Estimates for ideal, clean interfaces

Q: What does ML-r2SCAN+rVV10 give for a V(100) (Im-3m)/Cu2ZnGeTe4(001) (I-4) junction (remark: this method failed a lab check: work of separation)?
A: The ideal work of separation is 2.84 J m⁻².

Task: estimate the ML-r2SCAN+rVV10 result for a CuScO2(11-22) (P6_3/mmc)/Na2O(110) (Fm-3m) junction.
Answer: ideal work of separation 1.59 J m⁻²

Task: estimate the ML-r2SCAN+rVV10 result for an As(0001) (R-3m)/MoO2(10-1) (P2_1/c) junction.
Answer: ideal work of separation 0.48 J m⁻²

Q: What does ML-r2SCAN+rVV10 give for a MgPd(100) (Pm-3m)/PtTe2(0001) (P-3m1) junction?
A: The ideal work of separation is 1.57 J m⁻².